Estimates from a network trained on simulations for real and hypothetical materials (not calculations):

amorphous Al2O3-La2O3 (molar ratio 71:29) by ML-r2SCAN+rVV10 (remark: a learned potential made the glass) → Young modulus 109 GPa
amorphous Fe62Mg20Zr13Mo5 by ML-DFT-r2SCAN (remark: a learned potential made the glass; the modulus is about 15% above a fully relaxed glass's) → Young modulus 96 GPa
amorphous Ta2O5-BaO-ZnO-HfO2 (molar ratio 50.4:27.1:13.5:9) by ML-r2SCAN+rVV10 (remark: a learned potential made the glass) → Young modulus 80 GPa
amorphous SiO2-Nb2O5 (molar ratio 90.1:9.9) by ML-r2SCAN+rVV10 (remark: a learned potential made the glass) → Young modulus 61 GPa
amorphous Si0.94Ca0.06O0.91N0.69 by ML-r2SCAN+rVV10 (remark: a learned potential made the glass) → Young modulus 138 GPa
amorphous Ga2O3-In2O3-SiO2 (molar ratio 64.5:22.4:13.1) by ML-r2SCAN+rVV10 (remark: a learned potential made the glass) → Young modulus 111 GPa
amorphous Zn0.62Zr0.27Al0.11O0.96N0.24 by ML-r2SCAN+rVV10 (remark: a learned potential made the glass) → Young modulus 111 GPa
amorphous Ti71Ba29 oxide by ML-r2SCAN+rVV10 (remark: a learned potential made the glass) → Young modulus 80 GPa